non-crystalline Zr-Nb-Ti-Hf-O (cation ratio Zr:Nb:Ti:Hf = 29:27:26:18) | ML-r2SCAN+rVV10 (remark: a learned potential made the glass) | density 5.56 g/cm³
Nb₃TaScSb₃O₁₆ (Cm) | ML-r2SCAN+rVV10 | hole mass 3.16 m_e
Rh₂Pd₃Ni₅Co₅ (P2/c) | ML-r2SCAN | predicted band gap 0.00 eV
Ca4Al6Se11S2 (Pc), Se on Al's site | ML-r2SCAN+rVV10 with HSE06 band edges (remark: further charges may be stable) | transition level above valence band (0/-1) 1.43 eV
junction between In₀.₆₂₅Ga₀.₃₇₅P₀.₁₈₇₅Sb₀.₈₁₂₅ and Hg₀.₁₂₅Zn₀.₆₈₇₅Cd₀.₁₈₇₅S, coherently strained to (001)-oriented In₀.₂₅Ga₀.₇₅As | ML-HSE06 + SOC (remark: this method failed a lab check) | hole barrier from the first layer into the second 2.06 eV
PbSi₃ in contact with a-ZrO₂ | ML-r2SCAN (remark: a learned potential made the glass) | unrelaxed work of separation 1.04 J/m²
Ta₂NbC₂(311) slab (Fddd) | ML-r2SCAN | work function 3.76 eV
WTiN₄H₂ (Pm) | ML-r2SCAN+rVV10 | energy of formation -0.79 eV/atom
Ir₃ZnTi₄Mg₈La₂ (P4̄m2) | ML-r2SCAN | phonon-limited resistivity at 300 K 94 μΩ cm
CuInMnLiO₅ (P1) | ML-r2SCAN+U | bulk modulus 140 GPa
NbK₅O₅ (Pbcm), vanadium incorporated on the K sublattice | ML-r2SCAN+rVV10 with HSE06 band edges (remark: further charges may be stable) | transition level above valence band (0/-1) 3.99 eV
Cr2IrRh6 (Cmcm) | ML-r2SCAN | predicted band gap 0.00 eV
SrB₂C₈ (Amm2) | ML-HSE06 | energy of formation -0.17 eV/atom
Ni₂YP₂(101) slab (I4/mmm) | ML-r2SCAN | surface energy 1.45 J/m2
Na₂Cu(Mg₃H₂O₃N₃)₄·6H₂O (P1̄) | ML-r2SCAN+rVV10 | shear modulus 24.4 GPa
LiNa₂Si₄As₅Te₂ (Cmc2₁) | ML-LDA | predicted band gap 1.00 eV